Learned estimates of DFT results for real and hypothetical materials (not simulated directly):

formula & symmetry & theory & remark & result \\
\hline
ZnF2(101) on an AlB2-type YSi2(10-11) substrate & - & ML-r²SCAN+rVV10 & this method failed a lab check & interfacial work of separation 1.15 J m⁻² \\
GaAs/In0.3125Al0.6875As on InP(001) & - & ML-HSE06 + SOC & this method failed a lab check & valence-band offset (first layer minus the second layer) 0.48 eV \\
Ba3Rh2 & R-3 & ML-DFT-r2SCAN & - & resistivity ρ at 300 K 119 μΩ cm \\
RuLa3Ge2 & Pnma & ML-DFT-r2SCAN & - & bulk modulus B_0 57 GPa \\
amorphous La0.6Y0.4O0.91N0.39/1L WSe2 & - & ML-r²SCAN with hybrid band edges & a learned potential made the glass; this method failed a lab check & electron tunneling barrier 2.05 eV \\
Co2Ti3SbP6O24 & P1 & ML-DFT-HSE06 & - & estimated band gap 1.62 eV \\
amorphous ZrO2 covered by CaBe & - & ML-DFT-r2SCAN & a learned potential made the glass; this method failed a lab check & effective work function (EWF) 3.54 eV \\
P-doped SiO2 glass (7 cation % P) & - & ML-DFT-r2SCAN & a learned potential made the glass & static dielectric constant 3.83 \\